Surrogate-model predictions

{"formula": "α-ZnAl2S4(111) on a trigonal SrZn2As2(0001) substrate", "xc": "ML-predicted r²SCAN+rVV10", "work per unit area to separate the interface into two free surfaces [J/m²]": 0.96}
{"formula": "I41md NbP(001) on Cmcm CaAg(010)", "xc": "ML-predicted r²SCAN+rVV10", "work per unit area to separate the interface into two free surfaces [J/m²]": 2}
{"formula": "Pnma MoGe2(001) on Fm-3m Rb2PtCl6(111)", "xc": "ML-predicted r²SCAN+rVV10", "remark": "this method failed a lab check: work of separation", "work per unit area to separate the interface into two free surfaces [J/m²]": 0.95}
{"formula": "hexagonal Ti(10-10) on a monoclinic TaAs2(20-1) substrate", "xc": "ML-predicted r²SCAN+rVV10", "work per unit area to separate the interface into two free surfaces [J/m²]": 3.8}